{"formula": "Ge-Sn-Al-O glass (cation ratio Ge:Sn:Al = 53:33:14)", "xc": "ML-r2SCAN+rVV10", "remark": "a learned potential made the glass", "mass density [g/cm^3]": 4.85}
{"formula": "Si-Y-B-O glass (cation ratio Si:Y:B = 42:34:24)", "xc": "ML-r2SCAN+rVV10", "remark": "a learned potential made the glass", "mass density [g/cm^3]": 3.40}
{"formula": "amorphous Si69Ga18Mg13 oxide", "xc": "ML-r2SCAN+rVV10", "remark": "a learned potential made the glass", "mass density [g/cm^3]": 2.74}
{"formula": "(Ti₀.₆₉Hf₀.₁₆Si₀.₁₅)O₂ glass", "xc": "ML-r2SCAN+rVV10", "remark": "a learned potential made the glass", "mass density [g/cm^3]": 4.59}
{"formula": "iron-niobium-titanium-silicon glass (76 at.% Fe, 7 at.% Nb, 4 at.% Ti and 13 at.% Si)", "xc": "ML-r2SCAN meta-GGA", "remark": "a learned potential made the glass", "mass density [g/cm^3]": 7.22}
{"formula": "iron-cobalt-boron glass (43 at.% Fe, 39 at.% Co and 18 at.% B)", "xc": "ML-r2SCAN meta-GGA", "remark": "a learned potential made the glass", "mass density [g/cm^3]": 7.85}
{"formula": "amorphous Ta66Mo12Ba22", "xc": "ML-r2SCAN meta-GGA", "remark": "a learned potential made the glass", "mass density [g/cm^3]": 10.39}
{"formula": "germanium-tellurium-selenium glass (31 at.% Ge, 59 at.% Te and 10 at.% Se)", "xc": "ML-r2SCAN+rVV10", "remark": "a learned potential made the glass", "mass density [g/cm^3]": 5.25}
{"formula": "Si-Zn-Ga-Sn-O glass (cation ratio Si:Zn:Ga:Sn = 41:28:17:14)", "xc": "ML-r2SCAN+rVV10", "remark": "a learned potential made the glass", "mass density [g/cm^3]": 4.12}
{"formula": "Zn-Hf-Sn-O glass (cation ratio Zn:Hf:Sn = 56:39:5)", "xc": "ML-r2SCAN+rVV10", "remark": "a learned potential made the glass", "mass density [g/cm^3]": 7.50}
{"formula": "amorphous Hf54Mo46 oxide", "xc": "ML-r2SCAN+rVV10", "remark": "a learned potential made the glass", "mass density [g/cm^3]": 6.87}
{"formula": "iron-calcium-aluminum glass (55 at.% Fe, 36 at.% Ca and 9 at.% Al)", "xc": "ML-r2SCAN meta-GGA", "remark": "a learned potential made the glass", "mass density [g/cm^3]": 3.81}